Surrogate-model predictions

Q: What does ML-HSE06 give for the F_O-P_O pair in bixbyite In2O3?
A: The binding energy associated with F_O(+1) + P_O(-1) → F_O–P_O(0) is 0.65 eV.

Q: What does ML-estimated HSE06 give for the Na_i defect in the first coordination shell of As at a site normally held by Si in zinc-blende SiGe (an ordered alloy)?
A: The complex binding energy with E_F at mid-gap is -0.34 eV.